Neural-network predictions for possibly hypothetical materials (not calculations).

orthorhombic intermetallic Ca₂PdZn in Amm2, #38, V_Zn⁰ center, Zn-rich by ML-DFT-r2SCAN => ΔEf 0.87 eV
CdAsP in I212121 by ML-DFT-r2SCAN => hole effective mass 0.50 m₀
MgSnAsP in I212121, Si on P's site by ML-r²SCAN+rVV10 with HSE06 band edges (remark: further charges may be stable) => (+1/0) CTL above the VBM 0.17 eV
orthorhombic BTlS₃ in Cmc2₁, #36 by ML-r²SCAN+rVV10 => hole effective mass 1.11 m₀
O6Bi3SbP2 in C2/m by ML-DFT-HSE06 => predicted electronic band gap 1.18 eV
Fe–Co–Zr–B metallic glass (49 at.% Fe, 26 at.% Co, 13 at.% Zr and 12 at.% B) by ML-DFT-r2SCAN (remark: a learned potential made the glass) => ρ 7.58 g/cm³
BaTcO4I in C2/m by ML-DFT-r2SCAN => isotopically pure average lattice thermal conductivity at 300 K (r2SCAN, BTE) 0.75 W m⁻¹ K⁻¹
InAs0.8125P0.1875/AlSb on InAs(001) by ML-HSE06 with spin–orbit coupling (remark: this method failed a lab check) => VBO (first layer − the second layer) -0.29 eV